Compound & Space group & Functional & Remark & Result \\
\hline
a-NdBN$_2$ in contact with gallium nitride & - & ML-r²SCAN with hybrid band edges & a learned potential made the glass; this method failed a lab check; 4f levels left out & electron barrier 0.80 eV \\
KYAl$_2$Sb$_2$Te$_3$Se$_4$ (110) & P$\bar{1}$, triclinic & ML-r²SCAN+rVV10 & - & surface energy 0.33 J/m² \\
MoNi$_4$ contact on Ga$_2$AsSb (110) & - & ML-r2SCAN & - & interface energy 0.60 J/m² \\
CaFe$_2$Cu$_2$Si$_3$ & P6$_3$/mmc, hexagonal & ML-r²SCAN+rVV10 & - & shear modulus 64 GPa \\